Q: What does ML-r2SCAN with hybrid band edges give for the interface between In0.8Si0.2N1.07 and 1L MoS2 (remark: a learned potential made the glass; this method failed a lab check)?
A: The conduction-edge offset (barrier for electrons) is -0.21 eV.

Q: What does ML-r2SCAN with hybrid band edges give for the interface between Lu0.8Ge0.2O0.97N0.42 and GaN (remark: a learned potential made the glass; this method failed a lab check)?
A: The conduction-edge offset (barrier for electrons) is 0.93 eV.